Estimates from a network trained on simulations (not calculations)

According to ML-RPBE, a (21-31)-oriented surface of hexagonal YMg4Au (P-62m) has an adsorption energy of CO by RPBE of -1.30 eV.
At the ML-r2SCAN+rVV10 with HSE06 band edges level, Co(0001) deposited on In2O3(110) (bixbyite type) shows an electron barrier of -0.25 eV.
According to ML-r2SCAN+rVV10, orthorhombic In2UMoO8 (Cmmm) has a bulk modulus of 198 GPa.
According to ML-r²SCAN, monoclinic SrBSbO5 (C2/c) has a static dielectric constant of 11.4.
According to ML-r2SCAN+U, orthorhombic Cu7Al2O10 (Fdd2) has a shear modulus of 41.7 GPa.
According to ML-r2SCAN+rVV10, RuAl(110) deposited on α-MoB-structured MoB(112) (remark: this method failed a lab check) has a work of separation of 4.39 J/m².
At the ML-r²SCAN level, La3Gd5ZnCdO14 (I-43m) shows an electronic permittivity by r2SCAN of 4.29.
According to ML-HSE06 + spin-orbit coupling, the Al0.125Ga0.875As0.5625Sb0.4375/InAs0.6875P0.3125 interface, coherently strained to (001)-oriented InP (remark: this method failed a lab check) has a hole barrier from the first layer into the second of 0.32 eV.
According to ML-HSE, a (1 1 0)-oriented surface of monoclinic LaMnPbO6 (C2/c) (from the bulk band edges) has an ionization potential of 6.91 eV.
According to ML-r2SCAN+rVV10 with HSE06 band edges, Ag(110) on top of Ba3W2O9(01-12) (remark: this method failed a lab check) has an electron barrier of 1.12 eV.
At the ML-r2SCAN+rVV10 level, triclinic Ti(N3)Cl3 (P1) shows a predicted band gap of 2.49 eV.
At the ML-r2SCAN with HSE06 band edges level, Al replacing Zn (Al_Zn) in triclinic Zn5In2Cu6Ge3S17 (P-1) (in the growth environment that most promotes this defect) (remark: further charges may be stable) shows a formation energy with Fermi level in mid gap of 0.58 eV.
According to an ML model of a dielectric-dependent hybrid + spin-orbit coupling, β-Al1.25Ga0.75O3/β-Al1.5In0.25Ga0.25O3 on β-Al0.75Ga1.25O3(001) (remark: this method failed a lab check) has a hole barrier from the first layer into the second of 0.04 eV.
At the ML-r²SCAN level, monoclinic ordered Zn0.8Hg0.2S (C2) (remark: without LO-TO splitting) shows a highest zone-center phonon of 335 cm-1.
According to ML-r²SCAN, tetragonal Cs2Ag2TiTe4 (P4_2/mcm) has an electronic permittivity by r2SCAN of 6.16.
According to ML-r2SCAN+rVV10, tetragonal Ba2Ni2NpO2 (I4/mmm) has a predicted band gap of 0.00 eV.
According to ML-r²SCAN, hexagonal CoNb2N3 (P-62m) has a formation energy of -0.84 eV/atom.
According to ML-r²SCAN, Si and Ti on each other's sites in SrTi3Si14Rh3 (I4/m) (charge: 0) has an energy to exchange two nearby atoms of 2.41 eV.
At the ML-r2SCAN+rVV10 with HSE06 band edges level, Tl replacing As (Tl_As) in tetragonal MgZnSn2As4 (I-4) (in the growth environment that most promotes this defect) (remark: further charges may be stable) shows a formation energy with Fermi level in mid gap of 1.80 eV.
At the ML-HSE level, LaYCu6Ga4Rh4O24 (P23) shows an electronic permittivity of 8.5.
At the ML-r2SCAN+rVV10 with HSE06 band edges level, Zn on Ga's site in Nb2Ga4MoO12 (R-3) (remark: further charges may be stable) shows a transition level above valence band (0/-1) of 0.63 eV.
At the ML-r²SCAN level, PdCu in contact with SiGe(001) shows an interface energy of -0.87 J/m².
At the ML-r2SCAN+rVV10 level, amorphous Al94B6 oxynitride with 50% N (remark: a learned potential made the glass) shows a Young's modulus of 197 GPa.
At the ML-r²SCAN level, the amorphous Al2O3/CoSc interface, with 2 O/nm² at the interface (remark: a learned potential made the glass; this method failed a lab check) shows an effective work function of 3.43 eV.